Estimates, from a fitted model

# ML-estimated zero-frequency dielectric constant; ML-estimated bandgap [eV]
PbZr0.42Ti0.58O3 is 330 3.62
TmAs₅O₁₄ is 9 4.56
CaNa₂Ta₂O₇ is 38 4.05
K3Y3Rh4O12 is 11 1.92
Tm₂Pt₂O₇ is 14 2.06
Ca₂TiSi₂O₈ is 20 4.64
Pr₂ZnMnO₆ is 23 2.02
Gd₂Te₄MoSe₁₄ is 24 0.99
Li₂Si₂Pb₂O₇ is 15 4.50
Pb0.86Ca0.14F2 is 28 5.63
RbLaP2O7 is 8 7.19
Sr₅Nb₂V₂Se₁₅ is 21 0.86
Se₀.₃S₀.₇ is 6.7 2.29
Pr₁.₂Bi₀.₈Ru₂O₆.₉₄ is 27 0.24
ZnSeS₄ is 8 2.23
Cu₃Bi₂As₂O₁₁ is 12 2.44
CaHfSiO₅ is 17 6.48
LiSCO is 6.8 3.45
Ba₂La₀.₀₁₀₈Ce₀.₀₀₇₂HoNbO₆.₀₄ is 40 3.81
Sr₄Sb₂S is 22 1.34
KFeTa₂O₇ is 33 2.52
Mg0.71Fe0.29O is 12 3.22
BaTb₂O₄ is 20 4.72
Ba₂Mg₀.₉₇Zn₀.₀₃WO₆ is 18 3.60